Ga2Si18Sn2HgPt8C22 [I4/mmm, #139] was studied in ML-r2SCAN, where its formation energy with SOC equals -0.09 eV per atom.